ML-r2SCAN+rVV10 predicts that TiBaSe$_{3}$ in No. 36 has a lowest bulk plasmon energy of 13 eV. ML-DFT-r2SCAN gives AuGa$_{6}$Cr in No. 2 a lowest bulk plasmon energy of 14 eV. ML-DFT-r2SCAN gives ZnAuAlMn in No. 216 a lowest bulk plasmon energy of 15 eV. ML-DFT-r2SCAN gives LaCu2In3 in P6/mmm a lowest bulk plasmon energy of 12 eV. ML-DFT-r2SCAN predicts that NiNbZr in No. 123 has a lowest bulk plasmon energy of 15 eV. ML-DFT-r2SCAN predicts that AlPtMgBa in No. 160 has a lowest bulk plasmon energy of 9 eV. ML-DFT-r2SCAN gives SnNb$_{5}$Sb$_{3}$ in No. 193 a lowest bulk plasmon energy of 19 eV. ML-DFT-r2SCAN gives Ga$_{3}$Sc$_{2}$Si in No. 25 a lowest bulk plasmon energy of 15 eV. ML-DFT-r2SCAN predicts that InPdMg in No. 62 has a lowest bulk plasmon energy of 12 eV. ML-DFT-r2SCAN predicts that Rh$_{4}$Bi$_{2}$InAl in No. 225 has a lowest bulk plasmon energy of 15 eV. ML-DFT-r2SCAN gives Co$_{3}$Nb in No. 123 a lowest bulk plasmon energy of 12 eV. ML-DFT-r2SCAN predicts that AuNb$_{3}$La$_{2}$Sb$_{4}$ in No. 115 has a lowest bulk plasmon energy of 15 eV. ML-DFT-r2SCAN predicts that Co$_{4}$RhKSe$_{8}$ in No. 216 has a lowest bulk plasmon energy of 19 eV. ML-DFT-r2SCAN predicts that AuPdScLa$_{4}$Ca in No. 99 has a lowest bulk plasmon energy of 11 eV. ML-DFT-r2SCAN gives VSi in No. 62 a lowest bulk plasmon energy of 21 eV. ML-DFT-r2SCAN predicts that Ag$_{2}$RhFe in No. 99 has a lowest bulk plasmon energy of 10 eV. ML-DFT-r2SCAN predicts that CoTlCu2 in R3m has a lowest bulk plasmon energy of 11 eV. ML-DFT-r2SCAN gives WTi$_{6}$Ta in No. 123 a lowest bulk plasmon energy of 11 eV. ML-DFT-r2SCAN gives Cu$_{4}$Fe$_{16}$VNb$_{3}$ in No. 216 a lowest bulk plasmon energy of 12 eV. ML-DFT-r2SCAN gives CuIr$_{4}$Ca$_{2}$P$_{3}$ in No. 115 a lowest bulk plasmon energy of 19 eV. ML-DFT-r2SCAN gives AuPt$_{4}$Sn$_{3}$Ti$_{6}$Zr$_{2}$ in No. 204 a lowest bulk plasmon energy of 15 eV. ML-DFT-r2SCAN gives Y5Hf12Si6AuC6 in P63/mcm a lowest bulk plasmon energy of 17 eV. ML-DFT-r2SCAN predicts that Cr$_{5}$Mo$_{8}$AsRh$_{6}$W in No. 71 has a lowest bulk plasmon energy of 13 eV. ML-DFT-r2SCAN predicts that Y2Ir3AuGa4 in P-4m2 has a lowest bulk plasmon energy of 15 eV.